Machine-learning estimates, not calculations

Crystal & Symmetry & Case & Theory & Remark & Result \\
\hline
alpha-Al2O3 & R-3c & nearest-neighbour pair of an extra Cr atom between lattice sites and In on the Al sublattice & ML-HSE06 & shallow levels aren't counted & transition level for +1/0 relative to the VBM 5.13 eV \\
tetragonal SrTiO3 & - & nearest-neighbour configuration of As on the Ti sublattice and an interstitial C atom & ML-HSE06 & shallow levels aren't counted & +2/+1 ionization level above the VBM 2.67 eV \\